Estimates, from a fitted model

Columns: ML-estimated elastic constant C11 [GPa]; ML-estimated room-temperature thermal conductivity [W/(m K)]
Ga2Sn3N6: 293, 20.9
Ti0.44Ni1.56: 289, 31.6
Cu₃N₀.₉As₀.₁: 233, 3.93
CsCl₀.₁Br₀.₉: 32.7, 0.71
Hf₀.₉Er₀.₁O₁.₉₀₉: 371, 3.23
Nb0.03Ti0.97EuO3: 323, 3.98
Cs₂Br₆Se: 19.3, 0.498
La₀.₇₅Eu₀.₂₅B₆.₀₉: 434, 34.6
Ta₀.₁₇W₀.₈₃: 479, 123
RbNH₂O₄: 28.1, 0.98
CsKCl2: 37.9, 1.38
AlCoNb: 278, 9.2
Mg₀.₉₈Au₀.₀₂: 62, 105
Ta₀.₄₇Ti₀.₅₃: 174, 14.9
Ni₃F: 228, 51
HgPdSe2: 70, 1.37
TlNiF₃: 135, 2.47
Cd₂Si: 107, 7.4
MnB₂O₄ [Fd3̄m]: 297, 10.1
Cu₄CeSb₁₂: 118, 1.80
MoNbH: 360, 46.9
Ga₃Cs₃Sb₄: 38.3, 1.34
Fe₃GePt₄: 250, 11.5
CoRbBr₃: 29.7, 0.86